Machine-learning estimates, not calculations

Calculations on I41md NbAs(101) on P63/mmc CuS(0001) with surrogate r2SCAN+rVV10 yield an interface separation energy of 2.55 J m-2.